Predictions of a model fitted to DFT for known or invented materials.

| compound | space group | system | theory | remark | result |
|---|---|---|---|---|---|
| Sr2Ag2O3 | Cc | (010) face, from the bulk band edges | ML-HSE06 | - | E_vac − E_VBM 4.5 eV |
| a-SiYMgOxNy (Si:Y:Mg = 61:35:4, O:N = 77:23) | - | - | ML-r2SCAN | a learned potential made the glass | per-atom formation energy -2.8 eV per atom |
| CdHg3Ge4Te6Se2 | I41/a | neutral Se-site vacancy, under selenium-rich conditions | ML-r2SCAN+rVV10 | - | formation enthalpy 1.8 eV |
| Ag2GaAlTe4 | I-4 | Mg dopant on a Ga site | ML-r2SCAN+rVV10 with HSE06 band edges | further charges may be stable | acceptor level (0/1-) above Ev 0.0 eV |